Neural-network predictions for real and hypothetical materials.

We ran ML-r²SCAN+rVV10 on 2L-NiAsSe (remark: this method failed a lab check) and found that its ideal work of separation is 0.485 J m⁻².
We ran ML-r²SCAN+rVV10 on 2L-CaBr₂O₄ (remark: this method failed a lab check) and found that its ideal work of separation is 0.364 J m⁻².
When 2L-CsHg₅Cl₁₁ is calculated with ML-r²SCAN+rVV10 (remark: this method failed a lab check), the ideal work of separation is 0.375 J m⁻².
When bilayer MgIn2Se4 is calculated with ML-r²SCAN+rVV10 (remark: this method failed a lab check), the ideal work of separation is 0.256 J m⁻².
We ran ML-r²SCAN+rVV10 on bilayer HgMgAsBr (remark: this method failed a lab check) and found that its ideal work of separation is 0.296 J m⁻².
We ran ML-r²SCAN+rVV10 on 2L-CrPS₃ (remark: this method failed a lab check) and found that its ideal work of separation is 0.270 J m⁻².
When 2L-CaI₂(H₂O)₂ is calculated with ML-r²SCAN+rVV10 (remark: this method failed a lab check), the ideal work of separation is 0.326 J m⁻².
We ran ML-r²SCAN+rVV10 on bilayer AgSbP2Se6 (remark: this method failed a lab check) and found that its ideal work of separation is 0.270 J m⁻².